Crystal  Space group  Functional  Remark  Result
glassy GeO2-La2O3-Al2O3 (molar ratio 83.7:8.1:8.1)  -  ML-DFT-r2SCAN  a learned potential made the glass  static relative permittivity 9.5
H2Te2O3F4  I2_13  ML-r2SCAN+rVV10  without LO-TO splitting  highest Γ-point phonon frequency 3347 cm-1